A fitted model's guesses for known or invented materials.

[ML-r²SCAN+rVV10] KTlTe₅ (space group Cm): bulk modulus = 20 GPa
[ML-r2SCAN meta-GGA] V₃₅O₃₆ (space group P3̄1m): bulk modulus = 197 GPa
[ML-r2SCAN meta-GGA] Ni₄Zn₅ (space group I4/mmm): bulk modulus = 155 GPa
[ML-r²SCAN+rVV10] SrTh₂As₃ (space group Immm): bulk modulus = 82 GPa
[ML-r2SCAN meta-GGA] MnCoIrMg (space group P4/nmm): bulk modulus = 142 GPa
[ML-r2SCAN meta-GGA] Rh15Pt8Sn5 (space group R-3m): bulk modulus = 234 GPa
[ML-r2SCAN meta-GGA] Th2ZnSi3 (space group Fmmm): bulk modulus = 113 GPa
[ML-r2SCAN meta-GGA] Sr₈Mg₂Zn (space group C2/m): bulk modulus = 15 GPa
[ML-r2SCAN meta-GGA] MnZn₆Ga₂ (space group C2/m): bulk modulus = 81 GPa
[ML-r2SCAN meta-GGA] MnPSe₂ (space group P1): bulk modulus = 25 GPa
[ML-r2SCAN meta-GGA] BaAg₂As₂O₇ (space group C2): bulk modulus = 56 GPa
[ML-DFT (PBEsol)] La₃In₂₀Ge₆ (space group Fm3̄m): bulk modulus = 52 GPa
[ML-r2SCAN meta-GGA] La₄Pd₃ (space group R3̄c): bulk modulus = 52 GPa
[ML-r2SCAN meta-GGA] Sr₃Mg₂Zn (space group P4/mmm): bulk modulus = 22 GPa
[ML-r2SCAN meta-GGA] Cu₂BeSnTeSe₃ (space group Cm): bulk modulus = 63 GPa
[ML-r2SCAN meta-GGA] Ba₄SnBi₃Sb₃PPd₈ (space group C2): bulk modulus = 67 GPa
[ML-r2SCAN meta-GGA] SrMg₂Au₄Zn (space group R3̄m): bulk modulus = 65 GPa
[ML-r2SCAN meta-GGA] InAlS2 (space group I-4m2): bulk modulus = 34 GPa
[ML-r2SCAN meta-GGA] RhNi₅P (space group P4/mmm): bulk modulus = 215 GPa
[ML-r2SCAN meta-GGA] Mg₂CrGa₉ (space group P3̄m1): bulk modulus = 63 GPa
[ML-r²SCAN+rVV10] ordered ZnTe₀.₅Se₀.₂₅S₀.₂₅ (space group I4̄2m): bulk modulus = 62 GPa
[ML-r2SCAN meta-GGA] Be₇HfN₆ (space group C222): bulk modulus = 205 GPa
[ML-r2SCAN meta-GGA] Hf₂Zr₃CuSiC (space group P4/nmm): bulk modulus = 143 GPa
[ML-r2SCAN meta-GGA] GeIrO₃ (space group P1̄): bulk modulus = 119 GPa